Machine-learning estimates, not calculations

Compound  Method  Remark  Work of separation [J/m²]
orthorhombic red lead (100) covered by cubic lithium bromide (110)  ML-r2SCAN+rVV10  -  0.57
L12 ThRh₃(110) covered by cubic calcium(110)  ML-r2SCAN+rVV10  -  3.4
tetragonal titanium trialuminide (001) covered by hexagonal hafnium diboride (11-20)  ML-r2SCAN+rVV10  -  4.19
orthorhombic Na₂PtO₂(001) covered by hexagonal tantalum disilicide (10-10)  ML-r2SCAN+rVV10  this method failed a lab check: work of separation  1.73
rhombohedral Sb₂TeSe₂(0001) covered by rock-salt lithium hydride (100)  ML-r2SCAN+rVV10  -  0.27
Fm-3m Au(100) on P42/mnm CoF2(110)  ML-r2SCAN+rVV10  this method failed a lab check: work of separation  0.74
tetragonal Mn₂Au(001) covered by monoclinic tantalum trisulfide (10-2)  ML-r2SCAN+rVV10  -  2.15
zircon-type yttrium orthovanadate (100) covered by hcp thallium(0001)  ML-r2SCAN+rVV10  this method failed a lab check: work of separation  0.48
rhombohedral KLaTe₂(0001) covered by orthorhombic copper monotelluride (001)  ML-r2SCAN+rVV10  this method failed a lab check: work of separation  0.25
cubic cobalt disilicide (111) covered by rock-salt neodymium antimonide (100)  ML-r2SCAN+rVV10  -  1.77
P-3m1 Nd2O3(0001) on Fd-3m C(111)  ML-r2SCAN+rVV10  -  1.93
I41/amd Sn(100) on P21/c Pt5Se4(001)  ML-r2SCAN+rVV10  -  1.22
tetragonal zinc silicon arsenide (110) covered by hexagonal calcium monophosphide (10-10)  ML-r2SCAN+rVV10  -  1.23
β-Ba₂TiO₄(10-1) covered by rhombohedral RbTmO₂(10-14)  ML-r2SCAN+rVV10  -  0.92
perovskite praseodymium scandate (100) covered by perovskite calcium stannate (010)  ML-r2SCAN+rVV10  -  1.76
cubic TiW(100) [bcc (100)] covered by tetragonal dinickel boride (101)  ML-r2SCAN+rVV10  -  5.16